These calculated values have been blurred a little, so none is exact.

In the case of the S-on-Ge defect in atomic layer 5 (site 3, next to 1 Ge and 3 Si atoms) of the Si<sub>0.5</sub>Ge<sub>0.5</sub>/amorphous Ti<sub>0.50</sub>(Si,Ge)0.50 junction, sample 4, the E<sub>seg</sub> (bulk → site) from approximate HSE06+SOC is about -0.6 eV.
With the approximate r²SCAN (VASP, relaxed) functional, the E<sub>seg</sub> (bulk → site) for phosphorus replacing silicon at site 1 (surrounded by 1 Ge and 3 Si) in atomic layer 2 of sample 1 of an amorphous Ti<sub>0.50</sub>(Si,Ge)0.50 contact on Si<sub>0.5</sub>Ge<sub>0.5</sub> works out to about -0.7 eV.
Property: E<sub>seg</sub> (bulk → site); system: Ga substituting for Ge in plane 1 at the interface of amorphous Ti<sub>0.33</sub>(Si,Ge)0.67 on Si<sub>0.5</sub>Ge<sub>0.5</sub> (site 4, with 2 Ti, 1 Ge and 2 Si neighbors, sample 4); approximate r²SCAN (VASP, relaxed) value: about -0.2 eV.
Result for In for Ge in the film (site 11, with 4 Ti, 2 Ge and 1 Si as neighbours) at a contact of amorphous Ti0.50(Si,Ge)0.50 on Si0.5Ge0.5, wide sample 4, approximate HSE06 (VASP, unrelaxed, spin orbit: False) level, E<sub>seg</sub> (bulk → site): about -0.83 eV.
We report the approximate r²SCAN (VASP, relaxed) E<sub>seg</sub> (bulk → site) for In-doped a-Ti<sub>0.50</sub>Si<sub>0.50</sub>/Si contact sample 10 (dopant on Si site 2, layer 1, coordination: 2 Ti + 2 Si) as about -1.87 eV.
If approximate HSE06 (VASP, unrelaxed) is used for substitutional Sn on Si site 1 (3 Ti, 2 Ge and 1 Si neighbors) in plane 1 of the amorphous Ti<sub>0.62</sub>(Si,Ge)0.38/Si<sub>0.5</sub>Ge<sub>0.5</sub> interface (sample 3), the resulting E<sub>seg</sub> (bulk → site) is -0.5 eV.
Using approximate HSE06+SOC, we find that the E<sub>seg</sub> (bulk → site) for carbon replacing silicon at site 1 (surrounded by 2 Ge and 2 Si) in atomic layer 2 of sample 17 of an amorphous Ti<sub>0.50</sub>(Si,Ge)0.50 contact on Si<sub>0.5</sub>Ge<sub>0.5</sub> is -0.07 eV.
At the approximate HSE06 (VASP, unrelaxed) level, the E<sub>seg</sub> (bulk → site) for Sn-doped a-Ti<sub>0.50</sub>Si<sub>0.50</sub>/Si contact sample 10 (dopant on Si site 2, layer 1, coordination: 2 Ti + 2 Si) is about -0.9 eV.
According to approximate HSE06 (Ansatz, unrelaxed), the E<sub>seg</sub> (bulk → site) for Sb for Si in plane 3 (site 4, with 4 Si as neighbours) at a contact of amorphous Ti0.50Si0.50 on Si, sample 14 equals -0.51 eV.
Density functional theory with approximate r²SCAN (VASP, unrelaxed, cells: 4, k points: 2) puts the E<sub>seg</sub> (bulk → site) for the boron impurity occupying silicon site 4 in plane 3, surrounded by 4 Si, at an amorphous Ti<sub>0.50</sub>Si<sub>0.50</sub> contact on silicon (sample 14) at -0.64 eV.
